Properties predicted by machine learning.

Rh(100) contact to 1L-Sb2Te3 / ML-r2SCAN+rVV10 with HSE06 band edges (remark: this method failed a lab check) / Schottky barrier Φn: -0.12 eV
Au(110) contact to 1L-BiOBr / ML-r2SCAN+rVV10 with HSE06 band edges (remark: this method failed a lab check) / Schottky barrier Φn: -0.28 eV